* WMoS4 (tungsten molybdenum sulfide) (#164), substitutional cobalt impurity at the molybdenum site: ML-r²SCAN+rVV10 with HSE06 band edges (remark: further charges may be stable) ε(+/0) − Ev 0.16 eV
* ZnSiAsP (Cc), W on Si's site: ML-r²SCAN with HSE06 band edges (remark: further charges may be stable) ε(+/0) − Ev 0.49 eV
* GaN (gallium nitride) (#186), substitutional phosphorus impurity at the nitrogen site: ML-HSE06 (remark: further charges may be stable) ε(+/0) − Ev 0.33 eV
* NiMg2GaSe4 (nickel magnesium gallium selenide) (#121), gallium on the magnesium site: ML-HSE06 (remark: further charges may be stable) ε(+/0) − Ev 1.54 eV
* Bi25GaO39 (bismuth gallium oxide) (#1), substitutional sulfur impurity at the oxygen site: ML-HSE06 (remark: further charges may be stable) ε(+/0) − Ev 0.95 eV
* Ga2SiSe (#122), selenium on the silicon site: ML-r²SCAN+rVV10 with HSE06 band edges (remark: further charges may be stable) ε(+/0) − Ev 1.46 eV
* LaSiBO5 stillwellite (#144), substitutional cerium impurity at the lanthanum site: ML-DD-RSH-CAM (remark: further charges may be stable) ε(+/0) − Ev 2.92 eV
* Si3N4 (#176), substitutional iron impurity at the silicon site: ML-r²SCAN with HSE06 band edges (remark: further charges may be stable) ε(+/0) − Ev 0.51 eV
* CdSnH6 (cadmium tin hydride) (#148), substitutional antimony impurity at the tin site: ML-r²SCAN with HSE06 band edges (remark: further charges may be stable) ε(+/0) − Ev 2.67 eV
* C7H10O6 (#4), substitutional nitrogen impurity at the carbon site: ML-DD-RSH-CAM (remark: further charges may be stable) ε(+/0) − Ev 3.43 eV
* K2NaSb (potassium sodium antimonide) (#216), substitutional sulfur impurity at the antimony site: ML-HSE06 (remark: further charges may be stable) ε(+/0) − Ev 1.49 eV
* tri-α-PbO2-type ZnTa2O6, substitutional tungsten impurity at the tantalum site: ML-DD-RSH-CAM (remark: further charges may be stable) ε(+/0) − Ev 4.13 eV
* Sr2ZnO3 (strontium zinc oxide) (#62), substitutional lithium impurity at the strontium site: ML-HSE06 (remark: further charges may be stable) ε(+/0) − Ev 0.30 eV
* Ca9Al3Bi2As11 (calcium aluminum bismuth arsenide) (#91), aluminum on the arsenic site: ML-DD-RSH-CAM (remark: further charges may be stable) ε(+/0) − Ev 0.32 eV
* La3Au3Sb4 (lanthanum gold antimonide) (#220), lanthanum interstitial: ML-HSE06 (remark: further charges may be stable) ε(+/0) − Ev 0.91 eV
* AgIn5Se8 (silver indium selenide) (#111), substitutional strontium impurity at the silver site: ML-r²SCAN+rVV10 with HSE06 band edges (remark: further charges may be stable) ε(+/0) − Ev 1.15 eV